Surrogate-model predictions

According to ML-r²SCAN+rVV10, a P4/mbm V<sub>3</sub>B<sub>2</sub>(100)/Pnma Sb<sub>2</sub>Se<sub>3</sub>(100) stack (remark: this method failed a lab check: work of separation) has a work of separation W<sub>sep</sub> of 2.7 J/m2.
According to ML-r²SCAN+rVV10, a P6<sub>3</sub>/m Nb<sub>3</sub>S<sub>4</sub>(10-10)/Fm-3m SrTe(100) stack (remark: this method failed a lab check: work of separation) has a work of separation W<sub>sep</sub> of 1 J/m2.